At room temperature, Pd0.7Pt0.3SeS has an ML-estimated band-gap energy of 0.51 eV.
Specification: ML-estimated band-gap energy of ClSSb, 2.16 electron volts